These calculated values have been blurred a little, so none is exact

formula; space group; system; theory; remark; result
wurtzite GaN; -; C on Ga's site next to Ge on Ga's site; approximate HSE06; -; binding energy in the neutral charge state 0.77 eV
α-quartz SiO2; -; single Cu interstitial in the first coordination shell of Hf at a site normally held by Si; approximate HSE06; -; fixed-charge binding energy for Hf_Si(0) + Cu_i(+1) → Hf_Si–Cu_i(+1) -0.05 eV
diamond cubic Si; -; Sn on Si's site next to interstitial N; approximate HSE06; -; binding energy (positive if they attract) (Sn_Si(0) + N_i(0) → Sn_Si–N_i(0)) 0.42 eV
4H-SiC; P63mc; vanadium (V, which isn't a vacancy) on Si's site next to interstitial C; approximate DFT-HSE06; -; pair binding energy (isolated defects minus complex) for Fermi energy at the valence band edge 0.92 eV
HfZrO4; Pc; Ga on Hf's site next to Ta on Hf's site, an ordered alloy; approximate HSE06; "some electrons of Ga_Hf–Ta_Hf(-4) may be the host's own; the host may rearrange around Ga_Hf–Ta_Hf(-4); some electrons of Ta_Hf(-3) may be the host's own"; complex binding energy for total charge -4 -0.37 eV
bixbyite In2O3; -; nearest-neighbor pair of a missing In atom and N substituting for O; approximate HSE06; -; binding energy associated with N_O(+4) + v_In(0) → N_O–v_In(+4) 5.26 eV
rock-salt MgO; -; Ga_Mg substitution beside a boron atom occupying a magnesium site; approximate HSE06; B_Mg–Ga_Mg(-2) has rearranged away from the named sites; complex binding energy, B_Mg(-1) + Ga_Mg(-1) → B_Mg–Ga_Mg(-2) 1.39 eV
crystalline InGaZnO4, with Ga and Zn ordered in rows; -; vacancy of Zn next to a vacancy of Zn; approximate HSE06; "v_Zn–v_Zn(0) can rearrange into a lower defect; v_Zn–v_Zn can rearrange into a lower defect; the host may rearrange around v_Zn(+1); a lower state of v_Zn(+1) may be missing"; binding energy (positive if they attract) (Fermi level at the valence band's top) -0.7 eV
β-Ga2O3; -; Al occupying one Ga site with one C atom in place of a host O atom as its nearest neighbour; approximate HSE06; -; binding energy (positive if they attract) (Al_Ga(0) + C_O(-1) → Al_Ga–C_O(-1)) -0.58 eV
w-AlN; -; Si_Al substitution beside Ga replacing an Al atom; approximate HSE06; -; binding energy (Fermi level at the valence band's top) -0.13 eV
HfSiO4; I41/amd; H_i defect as a nearest neighbour of substitutional B on the Si site; approximate HSE06; -; binding energy (attraction positive) for B_Si(0) + H_i(+1) → B_Si–H_i(+1) 0.71 eV
alpha-Al2O3; R-3c; nitrogen atom occupying an oxygen site beside magnesium substituting for aluminum; approximate HSE06; -; binding energy (positive if they attract) (between neutral defects) 1.48 eV
zinc-blende GaAs; F-43m; first-neighbour pair formed by Cu on the Ga sublattice and one C atom in place of a host As atom; approximate HSE06; -; charge-conserving binding energy for C_As(-1) + Cu_Ga(-1) → C_As–Cu_Ga(-2) -0.2 eV
monoclinic HfO2; -; complex of Ta at a Hf site and a N_i interstitial; approximate HSE06; "Ta_Hf–N_i can rearrange into a lower defect; N_i can rearrange into a lower defect"; reaction energy gain for Ta_Hf(+1) + N_i(+1) → Ta_Hf–N_i(+2) -0.07 eV
rutile SnO2; P42/mnm; N on O's site next to N on O's site; approximate HSE06; -; binding energy (positive if they attract) (N_O(-1) + N_O(-1) → N_O–N_O(-2)) 0.2 eV
monoclinic ZrO2; P21/c; 1NN complex of N substituting for O with a single Sr atom replacing Zr; approximate HSE06; -; binding energy (positive if they attract) (N_O(+4) + Sr_Zr(-1) → N_O–Sr_Zr(+3)) 2.23 eV
zinc-blende InP; -; vacancy on the phosphorus site beside sulfur in place of one phosphorus atom; approximate HSE06; -; pair binding energy at total charge +2 0.07 eV